YBiSO2 (P63/mmc) by ML-r2SCAN+U => electron band mass 0.44 m_e